* DyClO2 in bilayer form: ML-r2SCAN+rVV10 (remark: this method failed a lab check) work of separation W_sep 0.436 J/m²
* amorphous germanium lanthanum oxynitride (La/(Ge+La) = 0.26, N/(N+O) = 0.29): ML-HSE (remark: a learned potential made the glass) predicted E_gap (incl. tail states) 3.82 eV
* Lu3AlAs4 in P-43m: ML-r2SCAN+rVV10 (remark: without LO-TO splitting) ω_max(Γ) 298 1/cm
* orthorhombic Al2HfO5 in #36, (001) slab: ML-GGA-PBEsol surface energy σ 1.32 J/m²
* monoclinic RaSr2Ca3P4 in #12: ML-r²SCAN mh* 1.43 m_e
* amorphous Fe97Ca3 oxynitride with 50% N: ML-r2SCAN+rVV10 (remark: a learned potential made the glass) per-atom formation energy -0.84 eV per atom
* monoclinic Be2OS in #8, at 300 K: ML-r²SCAN lattice thermal conductivity without isotope scattering 69 W/(m K)
* C2/m Ga2O3(100) on R-3m TlErS2(0001): ML-r2SCAN+rVV10 with HSE06 band edges (remark: 4f levels left out) valence band offset of the film with respect to the substrate -3.72 eV
* orthorhombic Mg2FeAlO5 in #46, at 300 K: ML-r2SCAN+U lattice thermal conductivity without isotope scattering 12.5 W/(m K)
* rhombohedral Zn2InAlO5 in #160: ML-r²SCAN bulk modulus 175 GPa
* monoclinic Cd4Ta2O9 in #14: ML-r²SCAN shear elastic modulus 56 GPa
* amorphous Si0.7Sc0.3O1.13N0.48 on InGaAs2: ML-r2SCAN with hybrid band edges (remark: a learned potential made the glass; this method failed a lab check) electron tunneling barrier 3.44 eV
* Zn4Cu2Ge3S6 in P63: ML-r²SCAN formation enthalpy -0.52 eV per atom
* monoclinic argentic fluoride (AgF2) in #15: ML-r²SCAN mh* 3.4 m_e
* amorphous Si40Al39Y21 oxide: an ML model of a learned potential mass density 3.13 g cm⁻³
* TiAl(101)/LaScO3(100) interface: ML-r2SCAN+rVV10 with HSE06 band edges n-type SBH 1.50 eV
* Y2In contact on ZnSe(110): ML-r2SCAN with HSE06 band edges (remark: this method failed a lab check) n-type SBH 0.31 eV
* monoclinic Tl2InBr5 in #6: ML-r2SCAN+rVV10 mh* 1.48 m_e
* NpBrClF in R3m: ML-r2SCAN+rVV10 shear elastic modulus 16.1 GPa
* orthorhombic SrY2S4 in #62, N_S defect: ML-r2SCAN with HSE06 band edges (remark: further charges may be stable) trap level Et − Ev (+/0) 0.53 eV
* rhombohedral Ca3Mg2As2Te2 in #166, (11-20) slab: ML-r2SCAN+rVV10 ionization energy 4.31 eV
* CsPbBr3(100) (Pm-3m)/Nb2Se9(001) (P-1) interface: ML-r2SCAN+rVV10 (remark: this method failed a lab check) W_sep 0.25 J/m²
* ScRh contact on Si(001), with segregated S: ML-r2SCAN with HSE06 band edges (remark: this method failed a lab check) n-type SBH 0.27 eV
* Ir2AsO5 in Pnma: ML-PBEsol+SOC intrinsic resistivity at 300 K 52 μΩ·cm
* rhombohedral BiSc3O6 in #148: ML-r²SCAN shear elastic modulus 65 GPa
* AlGaAs2(100) (P-4m2) [zincblende (110)] covered by In4Se3(010) (Pnnm): ML-r2SCAN+rVV10 with HSE06 band edges valence band offset of the film with respect to the substrate 0.20 eV
* Tm2MoO6 in C2/c: ML-r2SCANh optical permittivity ε_opt 4.27
* Cu(111)/BaSO4(100) interface: ML-r2SCAN+rVV10 with HSE06 band edges n-type SBH 3.33 eV
* trigonal Sc2NbIn11Sn3 in #162: ML-r²SCAN formation enthalpy -0.14 eV per atom
* La5AuAl4 in P4/mmm: ML-r²SCAN predicted electronic band gap 0.00 eV
* MgIr2 contact on Cd2SeTe(001): ML-r²SCAN interface energy per unit area 0.58 J/m²
* 1L antimonene/Ga(010): ML-r2SCAN+rVV10 ideal work of separation (unrelaxed) 0.97 J/m²